These calculated values have been blurred a little, so none is exact

- hexagonal GaN, Fe_Ga-O_N pair: approximate HSE06 binding energy (positive if they attract) (Fermi level at mid-gap) 0.27 eV
- ferroelectric orthorhombic HfO2, La substituting for Hf as a nearest neighbour of substitutional La on the Hf site: approximate HSE06 binding energy at E_F = the conduction band's bottom 0.02 eV
- diamond cubic Si (Fd-3m), Au atom occupying a Si site paired with a Na_i interstitial: approximate HSE06 binding energy in the neutral charge state 1.44 eV
- wurtzite ZnO (P63mc), Cl_O substitutional defect and F substituting for O on neighbouring sites: approximate HSE06 defect-pair binding energy for Cl_O(+1) + F_O(+1) → Cl_O–F_O(+2) -0.54 eV
- 4H-SiC, Al_Si-P_C complex: approximate HSE06 binding energy, neutral complex from neutral partners 3.4 eV
- Ge-I, C on Ge's site next to N on Ge's site: approximate HSE06 association energy for C_Ge(0) + N_Ge(-1) + e⁻ → C_Ge–N_Ge(-2) 0.66 eV
- HfZrO4 (Pc), Sc on Hf's site next to Y on Zr's site, an ordered alloy: approximate HSE06 energy lowering upon pairing, Sc_Hf(0) + Y_Zr(0) → Sc_Hf–Y_Zr(0) 0.31 eV
- α-Al2O3, complex of Mg replacing an Al atom and a vacancy on the Al site: approximate HSE06 (remark: Mg_Al–v_Al(-4) may not be converged; Mg_Al–v_Al can rearrange into a lower defect; v_Al can rearrange into a lower defect) binding energy of the complex formed via Mg_Al(-1) + v_Al(-3) → Mg_Al–v_Al(-4) -1.11 eV